ML-r2SCAN+rVV10 gives a-Si<sub>0.5</sub>Sr<sub>0.43</sub>Ba<sub>0.07</sub>O<sub>x</sub> (remark: a learned potential made the glass) an E-modulus of 61 GPa.

ML-r2SCAN+rVV10 with HSE06 band edges predicts that tetragonal Sr<sub>3</sub>SiO<sub>5</sub>(110) covered by monoclinic ZrSe<sub>3</sub>(001) has a valence band offset of ZrSe<sub>3</sub> with respect to Sr<sub>3</sub>SiO<sub>5</sub> of 0.08 eV.

ML-r2SCAN gives a-Ge–P–Te–Se (12 at.% Ge, 11 at.% P, 39 at.% Te and 38 at.% Se) (remark: a learned potential made the glass) an ε(0) of 16.6.

ML-HSE06 predicts that NaHoW2O8 (space group C2/c) has an ε<sub>inf</sub> of 3.86.